- ordered LiInTe0.5Se0.9S0.6 (#5), tellurium vacancy (V_Te), growth conditions giving the lowest defect formation energy: ML-r2SCAN+rVV10 with HSE06 band edges (remark: further charges may be stable) formation energy with Fermi level in mid gap 1.32 eV
- Zn0.5Cd0.5Te/MgTe on Zn0.5Cd0.5Te(001): ML-HSE06+SOC (remark: this method failed a lab check) electron barrier from the first layer into the second 0.75 eV
- Hf12Al3ZnNi8 (P63/mmc): ML-r2SCAN formation energy -0.45 eV per atom
- Pd5In3 on Ga2AsSb(001): ML-r2SCAN with HSE06 band edges (remark: this method failed a lab check) electron barrier 0.15 eV